Estimated by a model fitted to DFT

Within estimated HSE06, Cl at an O site paired with a Mo atom occupying a Si site in orthorhombic Si2N2O is found to have a charge-conserving binding energy for Cl_O(+1) + Mo_Si(-1) → Cl_O–Mo_Si(0) of 1.92 eV.

Within surrogate HSE06, the nearest-neighbour configuration of Hf occupying one Al site and a single As atom replacing O in sapphire (Al2O3) is found to have a fixed-charge binding energy for As_O(-1) + Hf_Al(0) → As_O–Hf_Al(-1) of 0.67 eV.

Within estimated HSE06, a nearest-neighbor pair of a silicon atom occupying a tin site and a carbon atom occupying a tin site in litharge-type SnO is found to have a binding energy (attraction positive) for C_Sn(+2) + Si_Sn(0) → C_Sn–Si_Sn(+2) of 0.51 eV.

The nearest-neighbour configuration of one P atom in place of a host Y atom and the Si_O substitutional defect in bixbyite Y2O3 was studied in ML-estimated HSE06, where its binding energy of the +4 complex equals 1.92 eV.

The Ge_Hf substitutional defect directly beside Ge at a site normally held by Hf in HfZrO4 (Pc) (an ordered alloy) was studied in ML-HSE06, where its neutral-state association energy equals 0.37 eV.

Within estimated HSE06, one Ni atom in an interstitial position next to a single Si atom replacing Ga in monoclinic Ga2O3 is found to have a fixed-charge binding energy for Si_Ga(+1) + Ni_i(+1) → Si_Ga–Ni_i(+2) of -0.49 eV.

Substitutional Si on the Zr site and Sn substituting for Zr side by side in m-ZrO2 was studied in surrogate HSE06, where its charge-neutral pair binding energy equals 0.31 eV.

Within ML-estimated HSE06, a complex of Al replacing a Zn atom and a B_In substitution in InGaZnO4 (P2/m) (an ordered alloy) is found to have a binding energy with the Fermi level at the conduction band's bottom of 0.13 eV.

Within ML-HSE06, Ge at a site normally held by C immediately neighbouring I substituting for C in diamond is found to have a binding energy (positive if they attract) (between neutral defects) of -0.35 eV.

An extra Li atom between lattice sites as a nearest neighbour of the Si-on-N substitution in wurtzite GaN was studied in ML-estimated HSE06, where its binding energy (positive if they attract) (Si_N(0) + Li_i(+1) → Si_N–Li_i(+1)) equals 0.33 eV.

Within surrogate HSE06, a nearest-neighbor pair of Zn at a Ga site and substitutional B on the Ga sublattice in CuAu-type InGaAs2 (an ordered alloy) is found to have a pair binding energy (B_Ga(0) + Zn_Ga(-1) → B_Ga–Zn_Ga(-1)) of 0 eV.

Sb at a site normally held by Al paired with the Te_As substitutional defect at nearest-neighbour distance in zinc-blende AlAs was studied in ML-estimated HSE06, where its pair binding energy (Sb_Al(0) + Te_As(+1) + 2 e⁻ → Sb_Al–Te_As(-1)) equals 0.4 eV.